Machine-learning estimates, not calculations

With ML-HSE06, we obtain for a phosphorus-for-oxygen substitution neighboring a zirconium-for-hafnium substitution in m-hafnia a binding energy E_b ((P(O)-Zr(Hf))••••• from P(O)••••• + Zr(Hf)×, positive if bound) of 0.07 eV.
With ML-predicted HSE06, we obtain for a boron-for-silicon substitution neighboring an interstitial vanadium atom in alpha-quartz silicon dioxide (remark: shallow levels aren't counted) an acceptor ionization energy (0/−) of 6.94 eV.
With surrogate HSE06, we obtain for a rhenium-for-carbon substitution neighboring a scandium-for-silicon substitution in 4H-silicon carbide (P63mc) (remark: shallow levels aren't counted) an ε(+/0) − E_v of 2.15 eV.
With surrogate HSE06, we obtain for a lanthanum-for-zirconium substitution neighboring a nickel-for-zirconium substitution in monoclinic zirconium dioxide (P21/c) (remark: shallow levels aren't counted) an E_c − ε(3−/4−) of 0 eV.
With ML-HSE06, we obtain for a tellurium-for-oxygen substitution neighboring a zirconium-for-aluminum substitution in corundum (aluminum oxide) (remark: shallow levels aren't counted) an ε(2+/+) − E_v of 1.71 eV.
Calculations on a phosphorus-for-oxygen substitution neighboring a native oxygen interstitial in monoclinic gallium(III) oxide with estimated HSE06 (remark: shallow levels aren't counted) yield an ε(−/3−) − E_v of 3.92 eV.
Calculations on B on C's site next to a vacancy of C in C (Fd-3m) with estimated HSE06 yield a binding energy E_b ((B(C)-V(C))′′ from B(C)′ + V(C)′, positive if bound) of 1.28 eV.